A fitted model's guesses for real and hypothetical materials (not simulated directly).

Within ML-r²SCAN+rVV10, (HfO2)0.716(BaO)0.232(Y2O3)0.053 glass (remark: a learned potential made the glass) is found to have a formation energy E_f of -3.67 eV atom⁻¹.

the interface between CrSi and Si(110), with Mg segregated at the interface was studied in ML-r²SCAN with HSE06 band edges (remark: this method failed a lab check), where its n-type Schottky barrier height equals 0.39 eV.

Within an ML model of a learned potential, Al6As27Te29Se38 glass (at.%) is found to have a density ρ of 4.73 g/cm^3.

Ti(10-11) [P63/mmc] grown on AgI(110) [F-43m] was studied in ML-r²SCAN+rVV10 (remark: this method failed a lab check), where its work of separation equals 1.94 J/m2.

A dilute Ca dopant in cubic iridium (Fm-3m, no. 225) was studied in ML-DFT (r2SCAN), where its solution energy referenced to the solute's elemental chemical potential equals 0.84 eV.

hexagonal H13LiMg4Os2 (P63/mmc, no. 194) (for T = 300 K) was studied in ML-r²SCAN+rVV10, where its lattice thermal conductivity κ_pure of isotopically pure material equals 4.5 W/mK.

kesterite Na2S4SnZn was studied in ML-HSEsol, where its ε(0) equals 7.4.

the interface between TaCr2 and Ga2AsP(001) was studied in ML-DFT (r2SCAN), where its γ_int equals 0.92 J/m2.